Machine-learning estimates, not calculations

surrogate HSE06 gives a nearest-neighbor pair of interstitial H and a Cl interstitial in 3C-SiC (F-43m) (remark: shallow levels aren't counted) a ε(+2/0) referenced to the valence band edge of 1.07 eV.